# Neural-network predictions for real and hypothetical materials (not first-principles results)

interface of In0.6875Al0.3125As0.5P0.5 with In0.5Al0.5As0.75P0.25, pseudomorphic on In0.5Al0.5As(001); ML-HSE06 with spin–orbit coupling (remark: this method failed a lab check); electron barrier from the first layer into the second 0.15 eV